ML estimates for materials that may not exist (not calculations).

Ag<sub>10</sub>Al<sub>2</sub>Co<sub>5</sub>Ir<sub>3</sub>Sc<sub>4</sub> in Pm / ML-DFT (r2SCAN) / DOS at E<sub>F</sub> with SOC 0.408 per eV per atom
AlO<sub>4</sub>Ta in P2/c / ML-DFT (r2SCAN) / vibrational Helmholtz free energy at 600 K -9 meV/atom
Cu3Zn(OH)6F2 in R-3m, at 300 K / ML-DFT (r2SCAN) / anharmonic phonon line width in % of frequency (heat-capacity-weighted average) 3.92
Cl<sub>6</sub>KLiTe in P312 / ML-r2SCAN + SOC / spin-orbit-induced spin splitting in the valence band 14.73 meV